Formula; Space group; Functional; Hole effective mass including the polaron correction [m_0]
AgGaGeTe4; Cmc21; ML-r2SCAN+rVV10 and r2SCAN; 0.351
SrAg2O2; P-3m1; ML-DFT-r2SCAN; 3.37
Sr5BeS6; C2/m; ML-DFT-r2SCAN; 1.93
KBeScSe3; Cmcm; ML-r2SCAN+rVV10 and r2SCAN; 0.81
Ba2CaS3; P-3m1; ML-r2SCAN+rVV10 and r2SCAN; 1.41
SrGa2Te4; Cccm; ML-r2SCAN+rVV10 and r2SCAN; 0.58
Er3CuSiS7; P63; ML-DFT-r2SCAN; 1.66
AcCuMo2O8; P-1; ML-DFT-r2SCAN; 10.3
BaSrZnS3; Pnma; ML-DFT-r2SCAN; 1.79
Ag2Ga2SeS3; C2; ML-DFT-r2SCAN; 0.60
MgBi2Te4; R-3m; ML-r2SCAN+rVV10 and r2SCAN; 0.42
ordered Li0.5Cs0.5O; C2/m; ML-DFT-r2SCAN; 14.0